Predictions of a model fitted to DFT for known or invented materials (not calculations):

GeTa2S6 in Pbam, orthorhombic was studied in ML-HSE06, where its low-frequency dielectric constant equals 18.1.

BaGdAgSe3 in Cmcm, orthorhombic was studied in ML-r2SCAN and r2SCAN+rVV10, where its low-frequency dielectric constant equals 15.4.

Zr3TiGe4O12 in Pm, monoclinic was studied in ML-r2SCANh, where its low-frequency dielectric constant equals 17.0.

Nd12Te4Cl3O24F9 in C2/c, monoclinic was studied in ML-r2SCAN, where its low-frequency dielectric constant equals 14.8.

GdLuCu2O2Te2 in P4mm was studied in ML-r2SCAN, where its low-frequency dielectric constant equals 21.3.

BaYNaSeS2 in Cmcm, orthorhombic was studied in ML-r2SCAN and r2SCAN+rVV10, where its low-frequency dielectric constant equals 12.6.

Within ML-r2SCAN and r2SCAN+rVV10, BaSrCu2S3 in P212121, orthorhombic is found to have a low-frequency dielectric constant of 13.1.

Within ML-r2SCAN and HSE06, YVO4 (yttrium orthovanadate) in I41/a, tetragonal is found to have a low-frequency dielectric constant of 15.0.

Within ML-r2SCAN+U, with HSE06's ε∞, Na2Co(CO3)2 in R-3 is found to have a low-frequency dielectric constant of 6.7.

Ba3CdSb2O9 in P21, monoclinic was studied in ML-r2SCAN, where its low-frequency dielectric constant equals 19.7.

Within ML-r2SCAN+U and HSE06, Li2Cu6Ti3GeO12 in P-1 is found to have a low-frequency dielectric constant of 15.5.

Within ML-r2SCAN+U and HSE06, SrAcFeTaO6 in Pc, monoclinic is found to have a low-frequency dielectric constant of 25.3.

ZnLa2Te3Se in P21/c, monoclinic was studied in ML-r2SCAN and r2SCAN+rVV10, where its low-frequency dielectric constant equals 18.2.

Cd3Ta2O8 in C2/c, monoclinic was studied in ML-r2SCAN, where its low-frequency dielectric constant equals 16.0.

Hg(OH)2 in P-3m1 was studied in ML-r2SCAN+D4, where its low-frequency dielectric constant equals 8.4.

BiGaTe in Pm was studied in ML-r2SCAN, where its low-frequency dielectric constant equals 11.7.

Na4GaCr3O8 in R-3m, rhombohedral was studied in ML-r2SCAN+U and HSE06, where its low-frequency dielectric constant equals 9.2.

Within ML-r2SCAN, Mg4P6N12Se in I-43m, cubic is found to have a low-frequency dielectric constant of 7.4.

SbP3O9 in Cc, monoclinic was studied in ML-r2SCAN, where its low-frequency dielectric constant equals 9.2.

Within ML-r2SCAN and r2SCAN+rVV10, LiMnS2 in Pnnm, orthorhombic is found to have a low-frequency dielectric constant of 21.1.

NaCrS2 in P-3m1 was studied in ML-r2SCAN and PBEsol+U, where its low-frequency dielectric constant equals 11.5.

Within ML-r2SCAN+U and HSE06, Na3PaI6 in P21/c is found to have a low-frequency dielectric constant of 9.2.

Ba2ThO4 in Pbam was studied in ML-r2SCAN and r2SCAN+rVV10, where its low-frequency dielectric constant equals 18.1.

Within ML-r2SCAN and r2SCAN+rVV10, C16H17NO2 in P-1, triclinic is found to have a low-frequency dielectric constant of 3.84.